At the ML-r²SCAN+rVV10 and HSE06 level, Rb2PuCl6 (rubidium plutonium chloride) in No. 2 shows an electronic part of the relative permittivity (εel) of 2.85.
According to ML-PBEsol, a (001)-oriented surface of Ga2CoN2 (gallium cobalt nitride) in No. 139 has a vacuum work function of 4.00 eV.
According to ML-r2SCAN, a-SiBOxNy (Si:B = 74:26, O:N = 40:60) (remark: a learned potential made the glass) has a static relative permittivity of 6.06.
According to ML-r2SCAN, intermetallic ZnNb2Al3 in No. 123 has a Drude plasma energy ħΩ_p of 4.67 eV.
According to ML-r²SCAN+rVV10, Ce3HgO (cerium mercury oxide) in No. 51 has a predicted E_gap of 0.00 eV.
At the ML-r2SCAN level, Li3AgSe2 (lithium silver selenide) in No. 72 shows a static dielectric constant ε0 of 9.2.
According to ML-r2SCAN, ZnReO3 (zinc rhenium oxide) in No. 2 has an electronic part of the relative permittivity (εel) of 6.93.
According to ML-r²SCAN+rVV10 with HSE06 band edges, the LiBr(110)/ZnAl2Se4(100) heterojunction has a valence band lineup (LiBr measured from ZnAl2Se4) of 0.14 eV.